Estimates for ideal, clean interfaces

Within ML-estimated r²SCAN+rVV10, I4/mmm WSi2(101) on R-3m RbErS2(10-14) (remark: this method failed a lab check: work of separation) is found to have a work of separation of 0.78 J m-2.